Ag2AuZn4 (space group Cmmm) by ML-r2SCAN meta-GGA → predicted electronic band gap Eg with SOC included 0.00 eV